Note: every value here is a machine-learned estimate of the named method's result; none was calculated or measured. Some random noise has been added.

Density functional theory with ML-predicted HSE06 puts the defect-pair binding energy (all species neutral, positive for attraction) for the first-neighbour pair formed by the Ag interstitial and substitutional W on the Ge site in SiGe, ordered as zinc blende (the real alloy is random) at about 1.4 eV.
For interstitial Na at the interface between LaGe and Si(001) (remark: an idealized interface), the energy of segregation (dopant at the optimal interface site minus dopant in the semiconductor) at the ML-predicted r2SCAN level of theory is about -1.0 eV.
In the ML-predicted r2SCAN description of rock salt-type TaC(001) covered first with Ti at 1.17 monolayer coverage and then with Sn(100) (remark: not checked against measurements), the relaxed separation work is 2.9 J/m2.
The association energy (energy released on pairing, with all species neutral) obtained with ML-predicted HSE06 for Ba occupying one Al site and one S atom in place of a host O atom side by side in α-Al2O3 is about 0.6 eV.
If ML-predicted r2SCAN+rVV10 is used for an overlayer of Ca(111) on Ti-ended Ti2AlC(0001) (211 MAX structure) with 4.1 atoms of S per square nanometre at the buried interface (remark: this method has passed no lab check, and failed one on pairs that react), the resulting relaxed adhesion energy (work per area to split the interface, minimized over which surface keeps the impurity) is 1.9 J/m2.
Note that the ML-predicted HSE06 interstitial trapping energy (energy before capture minus energy after, neutral charge states throughout) for a single Ta interstitial bound to a cluster of two P substituted next to a vacancy in silicon is 2.9 eV.
